a-SiO₂/a-HfO₂ heterostructure with a ternary oxide interlayer of 75 cation% Lu and 25 cation% Sm by ML-r²SCAN (remark: a learned potential made the glass; this method failed a lab check; the HfO2 is largely crystalline) => ΔV_T -0.300 V
a-SiO₂/a-HfO₂ heterostructure with a ternary oxide interlayer of 75 cation% Tc and 25 cation% Sm by ML-r²SCAN (remark: a learned potential made the glass; this method failed a lab check; the HfO2 is largely crystalline) => ΔV_T -0.287 V
a-SiO₂/a-HfO₂ heterostructure with a ternary oxide interlayer of 50 cation% Ga and 50 cation% Ho by ML-r²SCAN (remark: a learned potential made the glass; this method failed a lab check; the HfO2 is largely crystalline) => ΔV_T -0.146 V
amorphous SiO2/HfO2 with an oxide layer of 75% In and 25% B by ML-r²SCAN (remark: a learned potential made the glass; this method failed a lab check; the HfO2 is largely crystalline) => ΔV_T -0.133 V
amorphous SiO2/HfO2 with an oxide layer of 75% Sn and 25% Li by ML-r²SCAN (remark: a learned potential made the glass; this method failed a lab check; the HfO2 is largely crystalline) => ΔV_T -0.269 V
a-SiO₂/a-HfO₂ heterostructure with a ternary oxide interlayer of 75 cation% Ti and 25 cation% Ac by ML-r²SCAN (remark: a learned potential made the glass; this method failed a lab check; the HfO2 is largely crystalline) => ΔV_T -0.238 V
a-SiO₂/samarium oxide/a-HfO₂ heterostructure with an interlayer cation sheet density of 3.6×10¹⁴ cm⁻² by ML-r²SCAN (remark: a learned potential made the glass; this method failed a lab check; the HfO2 is largely crystalline) => ΔV_T -0.492 V
amorphous SiO2/HfO2 with an oxide layer of Te by ML-r²SCAN (remark: a learned potential made the glass; this method failed a lab check; the HfO2 is largely crystalline) => ΔV_T -0.913 V